{"compound": "(1 1 5)-oriented tetragonal Mg6CrSb surface", "space_group": "P4/nmm, no. 129", "method": "ML-DFT-r2SCAN", "γ_surf [J m⁻²]": 0.67}
{"compound": "orthorhombic Eu2InGe", "space_group": "Pbcm, no. 57", "method": "ML-DFT-PBEsol", "incompressibility [GPa]": 43.0}
{"compound": "a-ZrO2-TiO2-HfO2-Y2O3 (molar ratio 61.2:26.5:10.2:2)", "method": "ML-r2SCAN+rVV10", "remark": "a learned potential made the glass", "ρ [g/cm^3]": 5.56}
{"compound": "amorphous SiO2/HfO2 interface modified by a layer of sodium oxide", "method": "ML-DFT-r2SCAN", "remark": "a learned potential made the glass; this method failed a lab check; the HfO2 is largely crystalline", "threshold voltage shift ΔVth [V]": -1.634}
{"compound": "trigonal MgGeTeO6", "space_group": "P-31c, no. 163", "system": "neutral oxygen vacancy (V_O), O-rich", "method": "ML-DFT-r2SCAN", "ΔEf [eV]": 3.10}
{"compound": "(2 0 1)-oriented orthorhombic Y4Bi2S9 surface", "space_group": "Pnma, no. 62", "system": "from the bulk band edges", "method": "ML-r2SCAN+rVV10", "ionization energy [eV]": 5.97}
{"compound": "a-Y2O3-SiO2-TiO2 (molar ratio 36.1:59.9:4.1)", "method": "an ML model of a learned potential", "ρ [g/cm^3]": 3.98}
{"compound": "a-Ti68N23H9 (ρ = 1.821 g/cm³)", "method": "ML-r2SCAN+rVV10", "remark": "a learned potential made the glass", "formation energy per atom [eV atom⁻¹]": -0.84}
{"compound": "orthorhombic Hg2CdTe2S", "space_group": "Cmc2_1, no. 36", "system": "sulfur vacancy (V_S)", "method": "ML-DFT-HSE06", "remark": "further charges may be stable", "(1+/0) defect level above the top of the valence band [eV]": 0.47}
{"compound": "rhombohedral La2(SeO4)3", "space_group": "R-3c, no. 167", "system": "temperature: 300", "method": "ML-DFT-r2SCAN", "isotropic average of the lattice thermal conductivity tensor at room temperature without isotopic disorder (phonon Boltzmann equation, r2SCAN meta-GGA) [W/mK]": 0.74}
{"compound": "a-Se56Ge36In8", "method": "ML-r2SCAN+rVV10", "remark": "a learned potential made the glass", "Young modulus [GPa]": 27.1}
{"compound": "AgAsSe3", "space_group": "P21", "method": "ML-r2SCAN+rVV10", "electron effective mass [m_0]": 0.61}
{"compound": "orthorhombic Li3InN2", "space_group": "Ibam, no. 72", "system": "carbon atom occupying a nitrogen lattice site (C_N)", "method": "ML-r2SCAN with HSE06 band edges", "remark": "further charges may be stable", "(1+/0) defect level above the top of the valence band [eV]": 0.63}
{"compound": "Ba12Li6Ca10Cd9P34", "space_group": "P-1", "system": "(010) surface", "method": "ML-r2SCAN+rVV10", "γ_surf [J m⁻²]": 0.86}
{"compound": "Pd(111)–monolayer Bi2Se3 interface", "method": "ML-r2SCAN+rVV10 with HSE06 band edges", "remark": "this method failed a lab check", "n-SBH [eV]": -0.49}
{"compound": "(0 0 1)-oriented monoclinic KGdGeSe4 surface", "space_group": "P2_1, no. 4", "system": "from the bulk band edges", "method": "ML-DFT-HSE06", "ionization energy [eV]": 4.38}
{"compound": "a-Te54Ge28Sb18", "method": "ML-DFT-HSE06", "remark": "a learned potential made the glass", "predicted band gap Eg excluding band-tail states [eV]": 1.19}
{"compound": "Hf3MoN6", "space_group": "P1", "method": "ML-r2SCAN+rVV10", "G [GPa]": 102}
{"compound": "CuZn(110) on ZnAl2O4(001) (spinel structure)", "method": "ML-r2SCAN+rVV10", "remark": "this method failed a lab check", "work of interfacial separation per unit area [J m⁻²]": 0.73}
{"compound": "low-BaSi2O5(100)/cubic PtP2(110) junction, fit 4", "method": "ML-r2SCAN+rVV10 with HSE06 band edges", "valence band offset (film relative to the substrate) [eV]": -1.97}
{"compound": "(0 1 1)-oriented orthorhombic Zn2Re surface", "space_group": "Cmcm, no. 63", "method": "ML-DFT-r2SCAN", "workfunction [eV]": 4.39}
{"compound": "amorphous As13Ge17Te34Ga36", "method": "ML-r2SCAN+D3", "remark": "a learned potential made the glass", "predicted band gap Eg excluding band-tail states [eV]": 1.34}
{"compound": "Sr(111)/YPO4(100)", "method": "ML-r2SCAN+rVV10 with HSE06 band edges", "n-SBH [eV]": 2.17}
{"compound": "a-Y0.8Al0.2O1.5 gate dielectric on monolayer WSe2", "method": "ML-r2SCAN with hybrid band edges", "remark": "a learned potential made the glass; this method failed a lab check", "conduction band offset (insulator relative to the semiconductor) [eV]": 2.67}